Surrogate-model predictions

According to ML-HSE06, Mo(Sc) diffusing via V(Sc), q = 0 in Sc2O3 [Ia-3] (bixbyite) has a rate-limiting migration barrier of 3.33 eV. At the estimated HSE06 level, In migration by the interstitial mechanism in BeO [P63mc] (wurtzite, charge +1) shows a hopping barrier for long-range diffusion of 1.05 eV. At the estimated HSE06 level, vacancy-assisted Ga on S sites (with V_S) carrying total charge -1 in zinc-blende ZnS shows an activation energy for migration of 2.54 eV. According to estimated r²SCAN, interstitial vanadium diffusion in bulk 2H-tungsten(IV) sulfide (net charge 0) has a migration barrier of 1.46 eV. According to surrogate r2SCAN, Li_Si + V_Si complex in NiSi2 (fluorite-type) has a migration energy of 1.72 eV. At the surrogate r2SCAN level, Zr migration by the vacancy mechanism in AlAs [F-43m] (zinc-blende, on Al's site, paired with a vacancy of Al, charge -2) shows a long-range migration barrier of 1.97 eV. At the estimated r2SCAN level, interstitial Mn, q = +3 in zinc-blende GaP shows a migration enthalpy of 1 eV. At the ML-r2SCAN level, Bi on interstitial sites in charge state +3 in InGaAs2 [P-4m2] (ordered zinc-blende) shows a diffusion barrier of 1.17 eV. At the ML-estimated HSE06 level, C_i with charge -2 in GaAs [F-43m] (zinc-blende) shows a kinetic barrier to long-range diffusion of 1.12 eV. According to estimated r2SCAN, the +2 state of mobile interstitial Sr in quartz-type GeO2 has an activation energy for migration of 0.36 eV. At the ML-predicted r²SCAN level, vacancy-mediated vanadium diffusion on the Pt sublattice in fcc Pt [Fm$\bar{3}$m, #225] shows a migration barrier of 1.2 eV. At the ML-predicted r2SCAN level, Si migration by the vacancy mechanism in CaF2 [Fm-3m] (fluorite-type, on Ca's site, paired with a vacancy of Ca, charge -2) shows a diffusion barrier of 1.7 eV.